ML-r²SCAN gives LiSbCrO6 (space group Pmc21) a mean electron effective mass of 4 m_e. ML-r²SCAN gives amorphous SiCaON (31.5 at.% Si, 8.9 at.% Ca, 35.2 at.% O and 24.4 at.% N) (remark: a learned potential made the glass) a static dielectric constant of 8. ML-r2SCAN+rVV10 gives AgC2NH2Br in bilayer form (remark: this method failed a lab check) a work of separation of 0.30 J/m². ML-r²SCAN gives Sc8CO3N3 (space group R-3m) an estimated band gap of 0.0 eV. ML-r²SCAN gives the crystalline NbWC2/a-ZrO2 interface, with 4.5 interfacial O atoms per nm² (remark: a learned potential made the glass) a unrelaxed work of separation of 3.1 J/m². ML-r²SCAN gives PdErAs (space group F-43m) a static dielectric constant of 21. ML-RPBE gives the (0001) surface of Na3Sr3Ca4In24Ag (space group R-3) an adsorption energy of CO by RPBE of -0.4 eV. ML-HSE predicts that F on O's site in CsAgO (space group I4/mmm) (remark: further charges may be stable) has a transition level above valence band (+1/0) of 1.8 eV. ML-r2SCAN+rVV10 predicts that Li2LaSbSe4 (space group Imma) has a mean electron effective mass of 0.4 m_e. ML-r²SCAN predicts that ordered Cs1.2K0.8ZnGa3Pd4 (space group P1) has a plasma frequency of 2.7 eV. ML-HSE06 + spin-orbit coupling gives the interface of Al0.1875Ga0.8125P0.5Sb0.5 with Al0.0625Ga0.9375As0.75Sb0.25 on GaAs(001) (remark: this method failed a lab check) an electron barrier from the first layer into the second of -0.2 eV. ML-r²SCAN gives CaMg2Sn2 (space group I4/mmm) a phonon-limited resistivity at 300 K of 50 μΩ cm. ML-r2SCAN+rVV10 predicts that Ti3SmGe4O14 (space group P21) has a shear modulus of 56 GPa. ML-RPBE predicts that La2Li5O6(11-20) (space group P-31m) has an adsorption energy of O by RPBE of 1.9 eV. ML-r2SCAN+rVV10 with HSE06 band edges predicts that the tetragonal Ba2SnO4(001)/rhombohedral Cs2O(0001) heterojunction has a valence offset (film less substrate) of -2.6 eV. ML-r²SCAN predicts that BaS4(10-1) (space group P-1) has an ionization energy of 4.9 eV.